Estimates for ideal, clean interfaces

Calculations on Pnma PdGe(011) on P63mc InN(10-10) with ML-predicted r2SCAN+rVV10 (remark: this method failed a lab check: work of separation) yield an interfacial work of separation of 2.43 J/m². Calculations on a film of LaCuO3(10-14) on CoSi2(110) with ML-predicted r2SCAN+rVV10 yield an interfacial work of separation of 4.01 J/m². Calculations on a film of Ti2AlC(0001) on Ta5N6(0001) with ML-predicted r2SCAN+rVV10 yield an interfacial work of separation of 2.69 J/m². With ML-predicted r2SCAN+rVV10, we obtain for a film of TaSi2(10-10) on AgCd2GaS4(100) (remark: this method failed a lab check: work of separation) an interfacial work of separation of 1.82 J/m². With ML-predicted r2SCAN+rVV10, we obtain for a film of Ge(100) on Si(110) an interfacial work of separation of 2.06 J/m². Calculations on a film of MnSb(10-10) on SiO2(100) (P41212) with ML-predicted r2SCAN+rVV10 (remark: this method failed a lab check: work of separation) yield an interfacial work of separation of 1.54 J/m². With ML-predicted r2SCAN+rVV10, we obtain for Pm-3m LaSn3(110) on I-42d CuGaTe2(110) (remark: this method failed a lab check: work of separation) an interfacial work of separation of 0.89 J/m². Calculations on Im-3m Li(110) on P2/c InTaO4(010) with ML-predicted r2SCAN+rVV10 (remark: this method failed a lab check: work of separation) yield an interfacial work of separation of 2.41 J/m². Calculations on a film of LiPb(10-11) on CaCN2(01-12) with ML-predicted r2SCAN+rVV10 (remark: this method failed a lab check: work of separation) yield an interfacial work of separation of 0.87 J/m². Calculations on a film of tetragonal YSi2(001) on LaH2(110) with ML-predicted r2SCAN+rVV10 yield an interfacial work of separation of 1.53 J/m². Calculations on a film of Rh(111) on rhombohedral InSe(0001) with ML-predicted r2SCAN+rVV10 (remark: this method failed a lab check: work of separation) yield an interfacial work of separation of 1.19 J/m². Calculations on a film of LaCuOS(001) on ZnAl2Te4(100) with ML-predicted r2SCAN+rVV10 yield an interfacial work of separation of 0.48 J/m². With ML-predicted r2SCAN+rVV10, we obtain for a film of Hf(0001) on FeNi3(111) an interfacial work of separation of 4.73 J/m². Calculations on a film of SrHg(111) on TaS2(0001) with ML-predicted r2SCAN+rVV10 yield an interfacial work of separation of 1.83 J/m². With ML-predicted r2SCAN+rVV10, we obtain for Pt(111) on HfSi(210) (FeB structure) (remark: this method has passed no lab check, and failed one on pairs that react) an interfacial work of separation of 4.78 J/m². With ML-predicted r2SCAN+rVV10, we obtain for a film of ThSiO4(110) on ZnCl2(110) an interfacial work of separation of 0.95 J/m². Calculations on Pm-3m MgPd(111) on F-43m BAs(111)B with ML-predicted r2SCAN+rVV10 (remark: this method failed a lab check: work of separation) yield an interfacial work of separation of 2.68 J/m². Calculations on a film of Cu3Au(110) on MgGeN2(010) with ML-predicted r2SCAN+rVV10 (remark: this method failed a lab check: work of separation) yield an interfacial work of separation of 1.79 J/m². Calculations on a film of Rh(111) on CsHgF3(110) with ML-predicted r2SCAN+rVV10 (remark: this method failed a lab check: work of separation) yield an interfacial work of separation of 1.19 J/m². With ML-predicted r2SCAN+rVV10, we obtain for Fd-3m YPt2(111) on P-62m Pd2Si(0001) an interfacial work of separation of 3.38 J/m². Calculations on a film of Dy(10-10) on Ti3Se4(11-20) with ML-predicted r2SCAN+rVV10 yield an interfacial work of separation of 1.97 J/m². With ML-predicted r2SCAN+rVV10, we obtain for a film of TaSb2(10-1) on TbMg(100) an interfacial work of separation of 2.42 J/m². Calculations on a film of Cu3Sn(001) on monoclinic Al2O3(100) with ML-predicted r2SCAN+rVV10 (remark: this method failed a lab check: work of separation) yield an interfacial work of separation of 0.41 J/m². Calculations on a film of Ni3P(110) on AuSn4(010) with ML-predicted r2SCAN+rVV10 yield an interfacial work of separation of 1.65 J/m².